AlNb₃ (310) surface (P4₂/n)
functional: ML-r2SCAN
work function: 4.05 eV